Estimates for ideal, clean interfaces

cubic CoGa(110)/Chevrel-phase Mo3Te4(10-11) stack | ML-estimated r2SCAN+rVV10 | ideal work of separation 1.12 J/m^2
Pbcn Rh2S3(001) on R-3m KHoS2(10-14) | ML-estimated r2SCAN+rVV10 | ideal work of separation 0.75 J/m^2
Pm-3m MgAg(100) on Pm-3m SrMg(110) | ML-estimated r2SCAN+rVV10 | ideal work of separation 1.72 J/m^2
hexagonal V2AlC(0001)/L12 Ni3Si(111) stack | ML-estimated r2SCAN+rVV10 | ideal work of separation 5.5 J/m^2
TiSi2(021) [Cmcm]/α-MoGe2(001) stack | ML-estimated r2SCAN+rVV10 | ideal work of separation 3.05 J/m^2
Ir(001)/PbO(001) (litharge type) stack | ML-estimated r2SCAN+rVV10 (remark: this method failed a lab check: a work of adhesion's change between two substrates) | ideal work of separation 1.3 J/m^2
cubic SrTe(100)/hexagonal GaN(10-10) stack | ML-estimated r2SCAN+rVV10 | ideal work of separation 0.73 J/m^2
hexagonal Zr(0001)/tetragonal FeNi(001) stack | ML-estimated r2SCAN+rVV10 | ideal work of separation 3.88 J/m^2
Fdd2 Y3Ge5(001) on I41md TaP(001) | ML-estimated r2SCAN+rVV10 | ideal work of separation 3.56 J/m^2
P-6m2 WC(11-20) on Fm-3m Al(110) | ML-estimated r2SCAN+rVV10 | ideal work of separation 3.62 J/m^2
cubic La(111)/monoclinic Cu2SiS3(010) stack | ML-estimated r2SCAN+rVV10 (remark: this method failed a lab check: work of separation) | ideal work of separation 2.33 J/m^2
L10 NbIr(100)/orthorhombic SrHfO3(010) stack | ML-estimated r2SCAN+rVV10 (remark: this method failed a lab check: work of separation) | ideal work of separation 2.18 J/m^2
R-3m Y2C(0001) on Im-3m Cr(111) | ML-estimated r2SCAN+rVV10 | ideal work of separation 2.24 J/m^2
MAX-phase Ti2AlN(0001)/cubic ThN(111) stack | ML-estimated r2SCAN+rVV10 | ideal work of separation 3.85 J/m^2
hcp Tl(10-10)/β-Ta2N(10-10) stack | ML-estimated r2SCAN+rVV10 | ideal work of separation 1.89 J/m^2
monoclinic Pt6Si5(001)/rhombohedral MoB2(01-12) stack | ML-estimated r2SCAN+rVV10 | ideal work of separation 3.41 J/m^2
cubic Nb3Ge(110)/monoclinic BiSe2(100) stack | ML-estimated r2SCAN+rVV10 (remark: this method failed a lab check: work of separation) | ideal work of separation 3.53 J/m^2
Pm-3m AuZn(110) on C2/m Zn2V2O7(021) | ML-estimated r2SCAN+rVV10 (remark: this method failed a lab check: work of separation) | ideal work of separation 0.97 J/m^2
cubic RuAl(110)/MAX-phase Zr2InN(0001) stack | ML-estimated r2SCAN+rVV10 | ideal work of separation 4.77 J/m^2
hexagonal WN(10-10)/tetragonal ZnP2(001) stack | ML-estimated r2SCAN+rVV10 (remark: this method failed a lab check: work of separation) | ideal work of separation 0.51 J/m^2
C49 ZrSi2(001)/cubic MgPd(110) stack | ML-estimated r2SCAN+rVV10 | ideal work of separation 2.45 J/m^2
cubic BP(100)/zinc-blende AlSb(100) stack | ML-estimated r2SCAN+rVV10 | ideal work of separation 2.64 J/m^2
orthorhombic NiSi(001)/rhombohedral IrF3(01-12) stack | ML-estimated r2SCAN+rVV10 (remark: this method failed a lab check: work of separation) | ideal work of separation 2.49 J/m^2
fcc Co(111)/cubic CaO(100) stack | ML-estimated r2SCAN+rVV10 (remark: this method failed a lab check: work of separation) | ideal work of separation 1 J/m^2
orthorhombic InS(100)/tetragonal LaCuOS(001) stack | ML-estimated r2SCAN+rVV10 | ideal work of separation 0.77 J/m^2
cubic ScAl3(100)/cubic CsPbBr3(100) stack | ML-estimated r2SCAN+rVV10 (remark: this method failed a lab check: work of separation) | ideal work of separation 1.06 J/m^2
hexagonal LaGa2(0001)/cubic LaB6(111) stack | ML-estimated r2SCAN+rVV10 | ideal work of separation 1.72 J/m^2
rhombohedral LiRhO2(10-14)/rhombohedral KDyS2(10-14) stack | ML-estimated r2SCAN+rVV10 | ideal work of separation 1.14 J/m^2
ZrSi2-type HfGe2(010)/fcc Au(100) stack | ML-estimated r2SCAN+rVV10 | ideal work of separation 2.7 J/m^2
anti-ThCr2Si2-type Gd2BiO2(001)/tetragonal FePt(100) stack | ML-estimated r2SCAN+rVV10 | ideal work of separation 3.31 J/m^2
Cmc21 Si2N2O(100) on R-3c Al2O3(0001) | ML-estimated r2SCAN+rVV10 | ideal work of separation 1.2 J/m^2
orthorhombic Si2N2O(100)/orthorhombic NdGaO3(110) stack | ML-estimated r2SCAN+rVV10 | ideal work of separation 2.55 J/m^2